Machine-learning estimates for possibly hypothetical materials (not first-principles results):

At the ML-HSE06 + SOC level, In0.9375Ga0.0625As/In0.25Al0.75As0.6875Sb0.3125 on InP(001) (remark: this method failed a lab check) shows a valence band discontinuity ΔE_v (positive if higher in In0.9375Ga0.0625As) of 0.1 eV.
According to ML-HSE06 + SOC, MgS/InP on Ga0.625Al0.375As(001) (remark: this method failed a lab check) has a valence band discontinuity ΔE_v (positive if higher in MgS) of -2.2 eV.
According to ML-HSE06 + SOC, the AlSb0.6875As0.3125–Al0.125Ga0.875As0.1875Sb0.8125 heterointerface, coherently strained to (110)-oriented MgSe0.25Te0.75 (remark: this method failed a lab check) has a valence band discontinuity ΔE_v (positive if higher in AlAs0.3125Sb0.6875) of -0.4 eV.
At the ML-HSE06 + SOC level, In0.5625Ga0.4375As/MgS0.625Se0.1875Te0.1875 on InP(001) (remark: this method failed a lab check) shows a valence band discontinuity ΔE_v (positive if higher in In0.5625Ga0.4375As) of 1.4 eV.
At the ML-HSE06 + SOC level, the In0.9375Al0.0625As0.875Sb0.125–GaSb heterointerface, coherently strained to (001)-oriented AlAs0.3125Sb0.6875 (remark: this method failed a lab check) shows a valence band discontinuity ΔE_v (positive if higher in In0.9375Al0.0625As0.875Sb0.125) of -0.5 eV.
According to ML-HSE06 + SOC, the Ge–InSb heterointerface, coherently strained to (110)-oriented ZnSe (remark: this method failed a lab check) has a valence band discontinuity ΔE_v (positive if higher in Ge) of -0.8 eV.
At the ML-HSE06 + SOC level, the In0.9375Ga0.0625As0.375P0.625–Al0.9375Ga0.0625As0.6875Sb0.3125 heterointerface, coherently strained to (001)-oriented InP (remark: this method failed a lab check) shows a valence band discontinuity ΔE_v (positive if higher in In0.9375Ga0.0625As0.375P0.625) of -0.1 eV.
According to ML-HSE06 + SOC, In0.8125Al0.1875As/MgS0.75Te0.25 on GaAs(110) (remark: this method failed a lab check) has a valence band discontinuity ΔE_v (positive if higher in In0.8125Al0.1875As) of 1.4 eV.
At the ML-HSE06 + SOC level, Al0.625Ga0.375N/In0.3125Al0.6875N on Al0.625Ga0.375N(10−10) (remark: this method failed a lab check) shows a valence band discontinuity ΔE_v (positive if higher in Al0.625Ga0.375N) of -0.5 eV.
At the ML-HSE06 + SOC level, the Zn0.9375Cd0.0625S0.625Te0.375–Al0.75Ga0.25As0.9375P0.0625 heterointerface, coherently strained to (110)-oriented Ge (remark: this method failed a lab check) shows a valence band discontinuity ΔE_v (positive if higher in Zn0.9375Cd0.0625S0.625Te0.375) of -0.2 eV.
At the ML-HSE06 + SOC level, the Ge–Al0.75In0.25As heterointerface, coherently strained to (001)-oriented In0.75Al0.25As (remark: this method failed a lab check) shows a valence band discontinuity ΔE_v (positive if higher in Ge) of 1.0 eV.
According to ML-HSE06 + SOC, the Ga0.5Al0.5Sb–Al0.4375In0.5625As heterointerface, coherently strained to (001)-oriented In0.5Al0.5As (remark: this method failed a lab check) has a valence band discontinuity ΔE_v (positive if higher in Al0.5Ga0.5Sb) of 0.9 eV.
According to ML-HSE06 + SOC, In0.3125Ga0.6875As0.625P0.375/GaAs on GaAs(001) (remark: this method failed a lab check) has a valence band discontinuity ΔE_v (positive if higher in In0.3125Ga0.6875As0.625P0.375) of -0.1 eV.
At the ML-HSE06 + SOC level, the GaSb0.8125P0.1875–GaSb0.1875As0.8125 heterointerface, coherently strained to (110)-oriented GaAs (remark: this method failed a lab check) shows a valence band discontinuity ΔE_v (positive if higher in GaP0.1875Sb0.8125) of 0.6 eV.
At the ML-HSE06 + SOC level, the InP–Al0.6875In0.3125As heterointerface, coherently strained to (001)-oriented GaSb (remark: this method failed a lab check) shows a valence band discontinuity ΔE_v (positive if higher in InP) of -0.1 eV.
At the ML-HSE06 + SOC level, InAs0.9375P0.0625/Al0.625Ga0.375P on Al0.375Ga0.625As0.75P0.25(110) (remark: this method failed a lab check) shows a valence band discontinuity ΔE_v (positive if higher in InAs0.9375P0.0625) of 1.2 eV.